Estimated by a model fitted to DFT

According to surrogate HSE06, Na on Si's site next to P on Si's site in zircon-type HfSiO4 has a binding energy evaluated at the conduction band's bottom of -2.59 eV.

At the ML-HSE06 level, the Cu_i defect as a nearest neighbour of one Cu atom in an interstitial position in α-quartz SiO2 [P3221] shows a charge-conserving binding energy for Cu_i(+1) + Cu_i(+2) → Cu_i–Cu_i(+3) of -1.39 eV.